Machine-learning estimates, not calculations

ML-r2SCAN+rVV10 predicts that the molybdenum monocarbide (10-10) [P-6m2]/tantalum nitride (10-11) [P-6m2] interface has a W_sep of 5.2 J/m^2.

ML-r2SCAN+rVV10 gives P63/mmc Ta3AlC2(0001) on Fm-3m Ca(100) a W_sep of 2.1 J/m^2.